Rough figures, taken from calculations and perturbed at random

We ran approximate r2SCAN on C migration by the vacancy mechanism in GeO2 (space group P3121) (α-quartz, on O's site, paired with a vacancy of O, charge -2) and found that its hopping barrier for long-range diffusion (along [0 0 1]) is 2.87 eV.

We ran approximate HSE06 on Li at a site normally held by Ga and C at a site normally held by Ga on neighbouring sites in alpha-GaN and found that its transition level above valence band (0/-1) is 1.63 eV.

When Mg in place of one Si atom beside a Hf_Si substitution in α-quartz SiO2 is calculated with approximate HSE06, the transition level above valence band (-1/-2) is 3.6 eV.

We ran approximate HSE06 on the F_O-Ti_Ga complex in β-Ga2O3 and found that its charge-conserving binding energy for F_O(+1) + Ti_Ga(0) → F_O–Ti_Ga(+1) is 0.16 eV.